Estimates for ideal, clean interfaces

Q: What does ML-r²SCAN+rVV10 give for Zr2Se(010)/YSi(001)?
A: The work of separation (WoS) is 1.99 J/m2.

Task: estimate the ML-r²SCAN+rVV10 result for RbLaO2(0001)/SrH2(001).
Answer: work of separation (WoS) 0.29 J/m2